Surrogate-model predictions

compound & theory & remark & work of separation [J/m²] \\
\hline
LiTa$_3$O$_8$(110) with a V$_3$Sn(100) overlayer & surrogate r2SCAN+rVV10 & this method failed a lab check: work of separation & 1.74 \\
cubic SrZrO$_3$(110) with a NbIr(110) overlayer & surrogate r2SCAN+rVV10 & this method failed a lab check: work of separation & 2.23 \\
Ge(100) with a MgGeAs$_2$(100) overlayer & surrogate r2SCAN+rVV10 & - & 1.15 \\
ThRh$_3$(100) with a TaO$_2$(100) overlayer & surrogate r2SCAN+rVV10 & - & 2.1 \\
LaYO$_3$(110) with an Ag(111) overlayer & surrogate r2SCAN+rVV10 & this method failed a lab check: work of separation & 0.77 \\
TiGa$_3$(101) with a TiH$_2$(112) overlayer & surrogate r2SCAN+rVV10 & - & 2.21 \\
tetragonal YSi$_2$(101) with a Nb(110) overlayer & surrogate r2SCAN+rVV10 & - & 3.44 \\
BiOF(001) with a BaO$_2$(001) overlayer & surrogate r2SCAN+rVV10 & - & 0.82 \\
P42/mnm SnO2(110) on Fm-3m RbCl(110) & surrogate r2SCAN+rVV10 & - & 0.83 \\
TiAl(101) deposited on Ru-terminated RuSi(111) & surrogate r2SCAN+rVV10 & this method has passed no lab check, and failed one on pairs that react & 4.04 \\
YRh$_2$(110) with a Mo$_2$C(010) overlayer & surrogate r2SCAN+rVV10 & - & 4.08 \\
R-3m NiCl2(0001) on Pm-3m CsBr(110) & surrogate r2SCAN+rVV10 & - & 0.22 \\
I4/mmm TaNi2(001) on Fm-3m Cu(100) & surrogate r2SCAN+rVV10 & - & 3.79 \\
P63/mmc PdTe(10-11) on Pnma Ca2Ge(001) & surrogate r2SCAN+rVV10 & this method failed a lab check: work of separation & 1.53 \\
Pt$_3$Ge(101) with an InBi(102) overlayer & surrogate r2SCAN+rVV10 & - & 1.73 \\
Pnma Ca2Ge(001) on Cmc21 K2Se3(010) & surrogate r2SCAN+rVV10 & - & 1.46 \\